# Predictions of a model fitted to DFT

Compound & Symmetry & System & Theory & Remark & Result \\
\hline
orthorhombic HfSiSe4 & Cmc2_1, orthorhombic & - & ML-HSE06 & - & estimated bandgap 1.3 eV \\
hexagonal WNbS4 & P-6m2, hexagonal & - & ML-r2SCAN+rVV10 & - & B0 56 GPa \\
orthorhombic SnIn4Te7 & Amm2, orthorhombic & - & ML-r2SCAN+rVV10 & - & B0 18 GPa \\
CeSbTe3 & R3m & Ce and Sb on each other's sites, charge: 0 & ML-r2SCAN+rVV10 & - & E_f (close antisite pair) 0.1 eV \\
a-Mo15Nb43W42 & - & - & ML-r2SCAN & a learned potential made the glass & ΔE_form 0.3 eV/atom \\
monolayer BiOCl supported on Cd(0001) & - & - & ML-r2SCAN+rVV10 with HSE06 band edges & this method failed a lab check & Schottky barrier Φn -0.4 eV \\
Lu2SiGePt2 & R3m & (11-20) surface & ML-r2SCAN & - & γ_surf 1.5 J m⁻² \\
(310)-oriented tetragonal Mg2ZnGa2Ge2Ir3 surface & P4/mbm, tetragonal & - & ML-r2SCAN & - & γ_surf 1.2 J m⁻² \\